Machine-learning estimates, not calculations

## hexagonal Zr5Ge3(10-10)/cubic SrTiO3(110) stack
surrogate r2SCAN+rVV10 results
remark: this method failed a lab check: work of separation
work of separation: 2.59 J/m²

## Rh(001)/Ta-terminated 211 MAX-type Ta2AlC(0001) interface
surrogate r2SCAN+rVV10 results
remark: this method has passed no lab check, and failed one on pairs that react
work of separation: 6.68 J/m²

## cubic HoMg(100)/hexagonal Li3As(0001) stack
surrogate r2SCAN+rVV10 results
remark: this method failed a lab check: work of separation
work of separation: 1.12 J/m²

## Pbcn V2C(010) on P-421m AgYTe2(100)
surrogate r2SCAN+rVV10 results
remark: this method failed a lab check: work of separation
work of separation: 1.98 J/m²

## tetragonal HfH2(101)/cubic AuZn(111) stack
surrogate r2SCAN+rVV10 results
work of separation: 2.04 J/m²

## orthorhombic Ir3Si4(100)/cubic Co2MnGa(100) stack
surrogate r2SCAN+rVV10 results
work of separation: 4.44 J/m²

## Pm-3m ScPt(110) on Fm-3m ZrN(100)
surrogate r2SCAN+rVV10 results
work of separation: 2.48 J/m²

## cubic NbC(100)/cubic ScPt3(100) stack
surrogate r2SCAN+rVV10 results
work of separation: 2.89 J/m²